| crystal | theory | remark | result |
|---|---|---|---|
| Ge₀.₆₂₅Si₀.₃₇₅/In₀.₃₁₂₅Al₀.₃₇₅Ga₀.₃₁₂₅As heterojunction (substrate: Ge(110)) | ML-HSE06 with spin–orbit coupling | this method failed a lab check | VBO (Si₀.₃₇₅Ge₀.₆₂₅ relative to In₀.₃₁₂₅Al₀.₃₇₅Ga₀.₃₁₂₅As) 0.4 eV |
| Si0.40625Ge0.59375/Si0.34375Ge0.625Sn0.03125 on Si(110) | ML-HSE06 with spin–orbit coupling | this method failed a lab check | VBO (Si₀.₄₀₆₂₅Ge₀.₅₉₃₇₅ relative to Si₀.₃₄₃₇₅Ge₀.₆₂₅Sn₀.₀₃₁₂₅) -0.1 eV |
| AlP/Al₀.₇₅Ga₀.₂₅As₀.₆₂₅P₀.₃₇₅ heterojunction (substrate: GaAs(001)) | ML-HSE06 with spin–orbit coupling | this method failed a lab check | VBO (AlP relative to Al₀.₇₅Ga₀.₂₅As₀.₆₂₅P₀.₃₇₅) -0.4 eV |
| Zn0.5625Cd0.4375Se/In0.5Ga0.5P on ZnSe(001) | ML-HSE06 with spin–orbit coupling | this method failed a lab check | VBO (Zn₀.₅₆₂₅Cd₀.₄₃₇₅Se relative to In₀.₅Ga₀.₅P) -0.3 eV |